Properties predicted by machine learning for materials that may not exist (not simulated directly):

| Crystal | Functional | Remark | Result |
|---|---|---|---|
| InGaAs (In content 6.25%)/InAlP (In content 25%) heterojunction, coherently strained to (001)-oriented GaP | ML-HSE06 + spin-orbit coupling | this method failed a lab check | valence-band offset (In0.0625Ga0.9375As minus In0.25Al0.75P) 1.1 eV |
| In0.1875Ga0.8125As0.25Sb0.75/indium arsenide heterojunction, coherently strained to (110)-oriented InAs | ML-HSE06 + spin-orbit coupling | this method failed a lab check | valence-band offset (In0.1875Ga0.8125As0.25Sb0.75 minus InAs) 0.5 eV |
| GaAs0.5P0.25Sb0.25/GaAs0.75Sb0.25 on InP(110) | ML-HSE06 + spin-orbit coupling | this method failed a lab check | valence-band offset (GaAs0.5P0.25Sb0.25 minus GaAs0.75Sb0.25) 0.0 eV |
| In0.6875Ga0.3125As0.25P0.75/In0.625Al0.375As0.625P0.375 on InP(001) | ML-HSE06 + spin-orbit coupling | this method failed a lab check | valence-band offset (In0.6875Ga0.3125As0.25P0.75 minus In0.625Al0.375As0.625P0.375) 0.1 eV |